Estimates for ideal, clean interfaces

monoclinic ZrTe<sub>3</sub>(001) on tetragonal Ba<sub>3</sub>In<sub>2</sub>O<sub>6</sub>(001) by ML-estimated r2SCAN+rVV10 (remark: this method failed a lab check: work of separation) => work of separation 0.35 J/m²
orthorhombic InI(001) on monoclinic ZnV<sub>2</sub>O<sub>6</sub>(001) by ML-estimated r2SCAN+rVV10 => work of separation 0.37 J/m²
cubic TbZn(100) on cubic V<sub>3</sub>Sb(111) by ML-estimated r2SCAN+rVV10 => work of separation 3.4 J/m²
cubic ZrB<sub>12</sub>(100) on cubic LuRh<sub>2</sub>(100) by ML-estimated r2SCAN+rVV10 => work of separation 4.47 J/m²
Fm-3m Au(111) on P-3m1 Sb2Te(0001) by ML-estimated r2SCAN+rVV10 => work of separation 1.05 J/m²
cubic Cu<sub>3</sub>TaS<sub>4</sub>(110) on cubic TmNiSb(110) by ML-estimated r2SCAN+rVV10 => work of separation 1.43 J/m²
monoclinic TaSb<sub>2</sub>(20-1) on hexagonal Ti<sub>3</sub>Al(10-10) by ML-estimated r2SCAN+rVV10 => work of separation 3.03 J/m²
hexagonal Er(0001) on trigonal Tm<sub>2</sub>O<sub>2</sub>S(0001) by ML-estimated r2SCAN+rVV10 (remark: this method failed a lab check: work of separation) => work of separation 2.95 J/m²
rhombohedral YOF(0001) on orthorhombic GeSe(100) by ML-estimated r2SCAN+rVV10 => work of separation 0.31 J/m²
orthorhombic BaZnF<sub>4</sub>(110) on tetragonal MnF<sub>2</sub>(101) by ML-estimated r2SCAN+rVV10 => work of separation 0.75 J/m²
orthorhombic Nb<sub>2</sub>C(100) on rhombohedral Ni<sub>3</sub>Se<sub>2</sub>(10-11) by ML-estimated r2SCAN+rVV10 => work of separation 2.63 J/m²
cubic AcH<sub>2</sub>(111) on cubic Ti<sub>3</sub>AlC(100) by ML-estimated r2SCAN+rVV10 => work of separation 1.76 J/m²